Approximate values from a learned model for known or invented materials (not first-principles results):

melt-quenched amorphous Nb0.88Ti0.12O2.44 by ML-r²SCAN with HSE06's shift (remark: a learned potential made the glass; this method failed a lab check) -> predicted Tauc gap 4.13 eV
melt-quenched amorphous W0.62Al0.38O2.43 by ML-r²SCAN with HSE06's shift (remark: a learned potential made the glass; this method failed a lab check) -> predicted Tauc gap 4.26 eV
amorphous Ge12S63As25 by ML-r²SCAN with HSE06's shift (remark: a learned potential made the glass; this method failed a lab check) -> predicted Tauc gap 2.25 eV
amorphous Hf84Ba16 oxide by ML-r²SCAN with HSE06's shift (remark: a learned potential made the glass; this method failed a lab check) -> predicted Tauc gap 5.52 eV
a-Sn0.82Sb0.1P0.08 by ML-r²SCAN with HSE06's shift (remark: a learned potential made the glass; this method failed a lab check) -> predicted Tauc gap 0.32 eV
amorphous Si80Zr20 oxynitride with 36% N by ML-r²SCAN with HSE06's shift (remark: a learned potential made the glass; this method failed a lab check) -> predicted Tauc gap 3.97 eV
amorphous S32Zr50Se18 by ML-r²SCAN with HSE06's shift (remark: a learned potential made the glass; this method failed a lab check) -> predicted Tauc gap 2.76 eV
amorphous Al53Si39Ti8 oxide by ML-r²SCAN with HSE06's shift (remark: a learned potential made the glass; this method failed a lab check) -> predicted Tauc gap 4.44 eV
melt-quenched amorphous Te0.49P0.31Al0.2O2.055 by ML-r²SCAN with HSE06's shift (remark: a learned potential made the glass; this method failed a lab check) -> predicted Tauc gap 3.91 eV
amorphous Sn52Ge40W8 oxide by ML-r²SCAN with HSE06's shift (remark: a learned potential made the glass; this method failed a lab check) -> predicted Tauc gap 3.22 eV
melt-quenched amorphous SiHfOxNy (Si:Hf = 73:27, O:N = 82:18) by ML-r²SCAN with HSE06's shift (remark: a learned potential made the glass; this method failed a lab check) -> predicted Tauc gap 4.94 eV
amorphous Zn51Sn46Al3 oxide by ML-r²SCAN with HSE06's shift (remark: a learned potential made the glass; this method failed a lab check) -> predicted Tauc gap 2.23 eV
melt-quenched amorphous Ge0.92Al0.08O1.96 by ML-r²SCAN with HSE06's shift (remark: a learned potential made the glass; this method failed a lab check) -> predicted Tauc gap 4.82 eV
melt-quenched amorphous Sn0.86Ba0.14O1.86 by ML-r²SCAN with HSE06's shift (remark: a learned potential made the glass; this method failed a lab check) -> predicted Tauc gap 2.49 eV
melt-quenched amorphous Ga0.53In0.12Sb0.06Se0.29 by ML-r²SCAN with HSE06's shift (remark: a learned potential made the glass; this method failed a lab check) -> predicted Tauc gap 0.60 eV
melt-quenched amorphous Al0.57Si0.33B0.1O1.665 by ML-r²SCAN with HSE06's shift (remark: a learned potential made the glass; this method failed a lab check) -> predicted Tauc gap 6.24 eV